These calculated values have been blurred a little, so none is exact

c-BN, carbon-hydrogen pair (C(N)–H(i)); approximate HSE06; binding energy (positive if they attract) (C_N(-1) + H_i(+1) → C_N–H_i(0)): 2.27 eV